1. Cs4TeSe in P4/mmm: ML-r2SCAN+rVV10 and r2SCAN effective LO phonon energy ħω_LO 14.0 meV
2. As2Mo5O13 in P-1: ML-r2SCAN+U valence-band separation Ev1 − Ev2 within the VBM spin channel 0.102 eV
3. LaFeRhSnP in P4/nmm: ML-r²SCAN ε2 at 0.75 eV excluding the intraband (Drude) term 37.3
4. sodium ditungstate in Cmce, at 300 K: ML-r²SCAN phonon thermal conductivity 1.73 W m-1 K-1
5. MoIrGe in Pnma: ML-r²SCAN Debye temperature θD 370 K
6. P4AuC2As in P-6m2: ML-r²SCAN minimum plasma frequency 1.34 eV
7. GaPdSn in P-62m: ML-r²SCAN lowest-energy plasmon 14.1 eV
8. Pt3LaS4 in Cmmm: ML-r2SCAN+rVV10 Poisson ratio 0.371
9. Ca4FeSn3 in Pmm2: ML-r²SCAN Poisson ratio 0.253
10. LiMn3TeO6 in R-3c: ML-r2SCAN shifted to the HSE06 gap refractive index at 589 nm (E ⊥ c) 2.23
11. Cr2Hf5O13 in P-1: ML-r2SCAN+U second-order elastic constant C13 145 GPa
12. C9H7BrO2 in P1, neutral hydrogen-site vacancy (V_{H}), H-rich: ML-r²SCAN change in net magnetic moment 0.98 μB